Estimates for ideal, clean interfaces

compound & functional & remark & W$_{sep}$ [J m⁻²] \\
\hline
La (001)/TaN (10$\bar{1}$1) (ε-TaN structure) interface & ML-estimated r²SCAN+rVV10 & this method has passed no lab check, and failed one on pairs that react & 2.74 \\